{"compound": "Nb5GaSn2", "space_group": "I4/mcm", "method": "ML-r2SCAN meta-GGA", "ε″(633 nm)": 22.1}
{"compound": "MnP-type PtSi(111)/Ag(001) interface", "method": "ML-r2SCAN+rVV10", "equilibrium interface separation deq [Å]": 1.80}
{"compound": "ZnIn4Se5", "space_group": "P-3m1", "method": "ML-HSE06+D3, of the electrons alone, at long wavelengths", "Δn": 0.132}
{"compound": "Na4SrBr6", "space_group": "Cmcm, #63", "method": "ML-HSE06 hybrid DFT", "electronic contribution to the polarizability [Å³ per formula unit]": 27.3}